Surrogate-model predictions

crystal & method & remark & interfacial work of separation [J/m²] \\
\hline
Pm$\bar{3}$m Ba$_3$SnO(110) on Fm$\bar{3}$m Mg$_2$Si(110) & surrogate r2SCAN+rVV10 & this method failed a lab check: work of separation & 0.8 \\